Machine-learning estimates, not calculations

m-hafnium oxide, Al–Cu complex (Al_Hf–Cu_i) by ML-estimated HSE06 => binding energy (positive if they attract) (Al_Hf(-1) + Cu_i(+1) → Al_Hf–Cu_i(0)) 1.07 eV
zircon-type hafnium silicate, Sb diffusing interstitially, +1 charge state by estimated r2SCAN => migration barrier 0.6 eV
hexagonal gallium nitride, C–Cl complex (C_N–Cl_i) by estimated HSE06 => binding energy (positive if they attract) (C_N(+1) + Cl_i(+1) → C_N–Cl_i(+2)) 1.06 eV
monoclinic gallium oxide, Cl–La complex (Cl_O–La_Ga) by ML-predicted HSE06 (remark: shallow levels aren't counted) => transition level above valence band (+2/+1) 0.34 eV